formula	symmetry	method	VB spin splitting [meV]
Sr₂(PO₄)Cl	P1̄	ML-r2SCAN + spin-orbit coupling	0.00